Rough figures, taken from calculations and perturbed at random

According to approximate HSE06, F on O's site next to interstitial H in bixbyite Y2O3 has a 0/-1 charge-state transition energy above the VBM of 5.03 eV.